# Output of a DFT surrogate (not simulated directly)

ML-r2SCAN run on Ba3CoN2F in P-6m2, No. 187 finished: intraband plasma frequency = 1.24 eV
ML-r2SCAN run on NbPt2 contact on BAs(001) finished: specific interfacial energy = 1.23 J/m2
ML-r2SCAN with HSE06's shift run on amorphous (SiO2)0.497(Al2O3)0.248(B2O3)0.131(MgO)0.124 (remark: a learned potential made the glass; this method failed a lab check) finished: predicted Tauc gap = 6.52 eV
ML-r2SCAN run on solid solution of indium in copper at a temperature of 850 K finished: free energy of grain boundary segregation = -0.54 eV
ML-r2SCAN run on Sr7Pb2Zn6Ti8O31 in P2, No. 3 finished: predicted energy gap = 2.52 eV
ML-r2SCAN+rVV10 run on Rh(100)/monolayer GaS contact finished: unrelaxed work of separation W_sep = 1.46 J/m2
ML-HSE06 run on Mg4Te3Se in Pmn21, No. 31, (110) facet, from the bulk band edges finished: ionisation energy = 6.48 eV
ML-r2SCAN run on La3Ni2Os4 in C2/m, No. 12 finished: shear modulus μ = 34.7 GPa
ML-r2SCAN run on Ge16TeSeS14 in R3m, No. 160 finished: clamped-ion permittivity ε∞ computed with the r2SCAN functional = 14.2
ML-r2SCAN run on KTi4Si3Se4 in P3, neutral Se vacancy, Se-rich finished: formation enthalpy = 3.37 eV
ML-r2SCAN+rVV10 run on R-3c Ga2O3(0001) on Cmc21 Si2N2O(100), fit 3 (remark: this method failed a lab check) finished: work of interfacial separation = 2.11 J/m2
ML-r2SCAN run on amorphous Fe28Co23Si13P36 (at.%) (remark: a learned potential made the glass) finished: E_form = -0.21 eV atom⁻¹